Estimated by a model fitted to DFT

compound	functional	remark	work of separation per unit area [J m-2]
PtTe(0001) [R-3m] on top of SrP(10-10) [P-62m]	estimated r2SCAN+rVV10	this method failed a lab check: work of separation	0.93
lutetium(0001) [P6_3/mmc] on top of Pt2Ge3(100) [Pnma]	estimated r2SCAN+rVV10	-	3.88